Cs2YMgGaCu2S8 in Pc by ML-DFT (r2SCAN) -> electronic permittivity by r2SCAN 5.77
Rb2Mn3Te4 in Ibam by ML-hybrid DFT (HSE06) -> electronic permittivity 5.11
Cd2LuNaTe4 in P-3m1 by ML-hybrid DFT (HSE06) -> electronic permittivity 6.95
LaO2SeY in P-1 by ML-hybrid DFT (HSE06) -> electronic permittivity 4.82